Estimated by a model fitted to DFT

ZrO2 (P42/nmc), S migration by the interstitial mechanism, tetragonal, charge -2
functional: ML-r2SCAN
energy barrier for diffusion (excluding formation): 1.43 eV

4H-SiC, Ru interstitial, q = +1
functional: ML-r2SCAN
energy barrier for diffusion (excluding formation): 1.98 eV

HfO2 (P21/c), Sr migration by the interstitial mechanism, monoclinic, charge +2
functional: ML-estimated r2SCAN
hopping barrier for long-range diffusion: 2.56 eV